Zn0.375Mg0.625Se0.625Te0.375/MgS0.3125Se0.6875 heterostructure on InP(110) | ML-HSE06 with spin–orbit coupling (remark: this method failed a lab check) | hole barrier from Zn0.375Mg0.625Se0.625Te0.375 into MgS0.3125Se0.6875 1.2 eV
In0.1875Ga0.8125As/In0.5Ga0.5As0.1875P0.8125 on GaAs(001) | ML-HSE06 with spin–orbit coupling (remark: this method failed a lab check) | hole barrier from In0.1875Ga0.8125As into In0.5Ga0.5As0.1875P0.8125 0.4 eV
Ca7P6Sn (No. 72) | ML-r²SCAN+rVV10 | CBM effective mass 0.8 mₑ
Au3Ca4Sb (No. 229), (211) surface | ML-RPBE | RPBE-calculated hydrogen adsorption energy ΔE_H* -0.2 eV
Cr3Ir4Ta (No. 139), (112) surface | ML-r2SCAN meta-GGA | vacuum work function 4.4 eV
Ca10Mn10Ni9V15Zn6 (No. 72) | ML-r2SCAN meta-GGA | E_form -0.1 eV atom⁻¹
ThMg26B54 (P6/mmm), (0001) surface | ML-r2SCAN meta-GGA | vacuum work function 3.9 eV
CuSnZr8 (No. 129), (103) surface | ML-RPBE | RPBE adsorption energy of OH -2.2 eV
In0.3125Ga0.6875As0.4375P0.125Sb0.4375/InAs heterostructure on InAs(001) | ML-HSE06 with spin–orbit coupling (remark: this method failed a lab check) | hole barrier from In0.3125Ga0.6875As0.4375P0.125Sb0.4375 into InAs 0.4 eV
Fe2Ge4InY4 (No. 12), (010) surface | an ML model of the study of adsorption in HSE06+D4 (starting from r²SCAN's structures) | C adsorption energy (HSE06+D4) 2.2 eV
Al2Co2InIr2Zn (No. 14) | ML-r2SCAN meta-GGA | Drude plasma frequency 4.1 eV
ZnGa2S4 (zinc thiogallate) (No. 227) | ML-r2SCAN meta-GGA | ε_∞ 6.9
ErCu4Fe (R3m), (12-32) surface | ML-r2SCAN meta-GGA | γ_surf 1.7 J/m2
crystalline W3PdC4 electrode on amorphous ZrO2 | ML-r2SCAN meta-GGA (remark: a learned potential made the glass; this method failed a lab check) | effective work function (EWF) 4.3 eV
BaSr2Rh6O12 (P21/c), (011) surface, from the bulk band edges | ML-HSE06 hybrid DFT | ionisation energy 4.8 eV
Ag2In2Se3Te (No. 5), point defect F_Se | ML-r²SCAN+rVV10 with HSE06 band edges (remark: further charges may be stable) | (+/0) thermodynamic transition level above the valence band edge 0.9 eV
BaBeCd4O7 (Cc) | ML-r²SCAN+U | E_form -1.7 eV atom⁻¹
monolayer ZrNCl on PdBi2 | ML-r²SCAN+rVV10 | work of separation without relaxation 0.3 J/m2
ordered K2Te0.5S2.5 (No. 15) | ML-r²SCAN+rVV10 | E_form -0.9 eV atom⁻¹
In(101)/ML h-BN | ML-r²SCAN+rVV10 with HSE06 band edges (remark: this method failed a lab check) | n-type Schottky barrier 2.5 eV
BaO4Zn3 (No. 140), point defect Ba_i | ML-DD-RSH-CAM (remark: further charges may be stable) | (+/0) thermodynamic transition level above the valence band edge 4.3 eV
ZrS3 (zirconium trisulfide) (No. 63), point defect F_S | ML-HSE06 hybrid DFT (remark: further charges may be stable) | (+/0) thermodynamic transition level above the valence band edge 1.7 eV
rhombohedral LaAlO3(10-14) on a tetragonal SnO2(100) substrate | ML-r²SCAN+rVV10 (remark: this method failed a lab check) | work of separation per unit area 2.2 J/m2
Nb6Pd7 (R-3m), (10-14) surface | ML-r2SCAN meta-GGA | vacuum work function 4.2 eV
glassy Ge–Sb–P–S (18 at.% Ge, 27 at.% Sb, 13 at.% P and 42 at.% S) | ML-r²SCAN+rVV10 (remark: a learned potential made the glass) | material density 4.0 g/cc
HfNbPdPt3 (No. 139) | ML-r2SCAN meta-GGA | Drude plasma frequency 4.5 eV
tetragonal NbPd3(101) on a hexagonal In2Se3(10-10) substrate | ML-r²SCAN+rVV10 (remark: this method failed a lab check) | work of separation per unit area 2.4 J/m2
SbPO4 (antimony phosphate) (No. 141) | ML-r2SCAN meta-GGA (remark: without LO-TO splitting) | ω_max(Γ) 1125 1/cm
1T'-MoTe2(001) on a TiO2(101) (P4_2/mnm) substrate | ML-r²SCAN+rVV10 (remark: this method failed a lab check) | work of separation per unit area 0.4 J/m2
fcc Pt(100) on a tetragonal Mo5Si3(110) substrate | ML-r²SCAN+rVV10 (remark: this method failed a lab check) | work of separation per unit area 5.5 J/m2
Al2Ba3Y7 (No. 10) | ML-r2SCAN meta-GGA | estimated electronic band gap 0.0 eV
F2OPt (No. 29), point defect S_F | ML-r²SCAN+rVV10 with HSE06 band edges (remark: further charges may be stable) | (+/0) thermodynamic transition level above the valence band edge 0.8 eV